Surrogate-model predictions

{"compound": "monoclinic HfO2", "space_group": "P21/c", "system": "N on O's site next to interstitial Mn", "method": "ML-estimated HSE06", "remark": "shallow levels aren't counted", "(4+/6+) CTL below the CBM [eV]": 5.14}
{"compound": "cubic Sc₂O₃", "system": "Al(Sc)–Zn(Sc)", "method": "ML-HSE06", "remark": "shallow levels aren't counted", "(-/0) CTL below the CBM [eV]": 4.53}
{"compound": "low quartz (SiO₂)", "system": "B(Si)–V(Si)", "method": "ML-predicted HSE06", "remark": "shallow levels aren't counted", "(5-/4-) CTL below the CBM [eV]": 1.5}
{"compound": "Si-I", "system": "Al(Si)–Pd(Si)", "method": "ML-predicted HSE06", "remark": "shallow levels aren't counted", "(-/0) CTL below the CBM [eV]": 0.45}
{"compound": "β-Ga₂O₃", "system": "Ti(Ga)–Hᵢ", "method": "surrogate HSE06", "remark": "shallow levels aren't counted", "(+/2+) CTL below the CBM [eV]": 1.06}
{"compound": "HfZrO4", "space_group": "Pc", "system": "Ga on Hf's site next to interstitial O, an ordered alloy", "method": "ML-HSE06", "remark": "shallow levels aren't counted", "(5-/3-) CTL below the CBM [eV]": 0.22}
{"compound": "zinc-blende InP", "system": "B(In)–Be(In)", "method": "ML-HSE06", "remark": "shallow levels aren't counted", "(-/+) CTL below the CBM [eV]": 1.28}
{"compound": "A-type La₂O₃", "system": "Fe(La)–Mnᵢ", "method": "estimated HSE06", "remark": "shallow levels aren't counted", "(5+/6+) CTL below the CBM [eV]": 4.79}
{"compound": "cubic BAs", "system": "I(As)–N(As)", "method": "ML-predicted HSE06", "remark": "shallow levels aren't counted", "(+/2+) CTL below the CBM [eV]": 1.1}
{"compound": "monoclinic ZrO₂", "space_group": "P2₁/c, #14", "system": "Li(Zr)–Nb(Zr)", "method": "surrogate HSE06", "remark": "shallow levels aren't counted", "(3-/2-) CTL below the CBM [eV]": 0.75}
{"compound": "InGaZnO₄", "space_group": "P2/m, #10", "system": "Ag(In)–Mn(Ga), an ordered alloy", "method": "estimated HSE06", "remark": "shallow levels aren't counted", "(2-/-) CTL below the CBM [eV]": 1.14}
{"compound": "4H-SiC", "space_group": "P63mc", "system": "F on C's site next to vanadium (V, which isn't a vacancy) on C's site", "method": "ML-predicted HSE06", "remark": "shallow levels aren't counted", "(0/+) CTL below the CBM [eV]": 0.89}